Estimated by a model fitted to DFT

Within estimated HSE06, the 1NN complex of the Fe interstitial with one As atom in place of a host N atom in wurtzite AlN is found to have a neutral complex dissociation energy of 0.34 eV.
Within ML-estimated r2SCAN, the Ti interstitial with charge +1 in monoclinic ZrO2 is found to have a migration barrier of 2.73 eV.
Mo_int, q = +3 in CaF2 in Fm-3m (fluorite-type) was studied in ML-estimated HSE06, where its migration enthalpy equals 2.52 eV.
Within ML-predicted HSE06, Al on Ga's site next to Se on N's site in wurtzite GaN in P63mc is found to have a binding energy (positive if they attract) (Al_Ga(0) + Se_N(+1) → Al_Ga–Se_N(+1)) of -0.09 eV.
Within ML-estimated HSE06, the Na_i defect next to N at a site normally held by C in 3C-SiC (remark: shallow levels aren't counted) is found to have a E(+2/0) − E_VBM of 2.05 eV.
Within surrogate HSE06, interstitial sodium beside the oxygen vacancy in hafnon, HfSiO4 is found to have a complex binding energy for total charge +3 of -0.34 eV.
Molybdenum migration by the vacancy mechanism in ZnO in P63mc (wurtzite, on Zn's site, paired with a vacancy of Zn, charge -1) was studied in surrogate r2SCAN, where its long-range migration barrier equals 1.46 eV.
Ga on the B site next to a vacant B site in cubic BN was studied in estimated HSE06 (remark: shallow levels aren't counted), where its +1/0 thermodynamic level (from VBM) equals 0.09 eV.
Ta in interstitial configuration, q = +1 in bulk 2H-WS2 was studied in surrogate r2SCAN, where its diffusion barrier equals 1.46 eV.
Within ML-HSE06, Na substituting for Zn next to Sr replacing a Zn atom in zinc-blende ZnS is found to have an energy released by the reaction Na_Zn(-1) + Sr_Zn(0) → Na_Zn–Sr_Zn(-1) of -0.03 eV.
N substituting for O directly beside one P atom in place of a host Al atom in theta-Al2O3 was studied in ML-predicted HSE06 (remark: shallow levels aren't counted), where its +2/+1 ionization level above the VBM equals 0.49 eV.
Ca replacing a Hf atom paired with N at an O site in polar orthorhombic HfO2 was studied in ML-predicted HSE06, where its charge-conserving binding energy for Ca_Hf(-1) + N_O(+3) → Ca_Hf–N_O(+2) equals 2.27 eV.
Within surrogate r2SCAN, N migration by the interstitial mechanism in GaSb in F-43m (zinc-blende, charge +1) is found to have a long-range migration barrier of 0.85 eV.
Y atom at an interstitial site carrying total charge +3 in Si2N2O in Cmc21 (orthorhombic) was studied in ML-estimated r2SCAN, where its long-range migration barrier equals 1.22 eV.
One Ag atom in place of a host Ga atom immediately neighbouring one La atom in place of a host Ga atom in zinc-blende GaAs in F-43m was studied in surrogate HSE06 (remark: shallow levels aren't counted), where its 0/-1 ionization level above the VBM equals 0.3 eV.
Within ML-predicted r2SCAN, the +1 state of Li_Si–V_Si pair in silicon is found to have a migration barrier of 1.42 eV.
The 1NN complex of Si at a site normally held by Zr with Ga substituting for Zr in Hf0.5Zr0.5O2 in hafnia's polar orthorhombic form, with Hf and Zr in alternate (001) planes was studied in ML-HSE06, where its E_B (neutral) equals 0.79 eV.
Within ML-predicted HSE06, Ag on Be's site next to interstitial F in wurtzite BeO in P63mc (remark: shallow levels aren't counted) is found to have a charge transition level (-2/-4) below the conduction band minimum of 0.47 eV.
C occupying one N site immediately neighbouring C on the Si sublattice in β-Si3N4 was studied in ML-estimated HSE06, where its binding energy of the pair in charge state 0 equals 1.45 eV.
Within surrogate HSE06, a single O interstitial as a nearest neighbour of Cd substituting for Si in α-quartz SiO2 in P3221 is found to have a pair binding energy (Cd_Si(-1) + O_i(0) → Cd_Si–O_i(-1)) of 1.83 eV.
Pd migration by the vacancy mechanism in Ag in Fm-3m (fcc, on Ag's site, paired with a vacancy of Ag) was studied in ML-estimated r2SCAN, where its migration enthalpy equals 0.72 eV.
Within surrogate HSE06, the F_O-Fe_Y pair in bixbyite Y2O3 is found to have a binding energy of the pair in charge state -1 of 0.76 eV.
A complex of an As_O substitution and In substituting for Mg in rock-salt MgO was studied in ML-estimated HSE06 (remark: shallow levels aren't counted), where its +1/0 level relative to the VBM equals 2.38 eV.
Within ML-estimated HSE06, Nb at a site normally held by C in the first coordination shell of P occupying one C site in C in Fd-3m is found to have a charge-conserving binding energy for Nb_C(-1) + P_C(+1) → Nb_C–P_C(0) of 1.14 eV.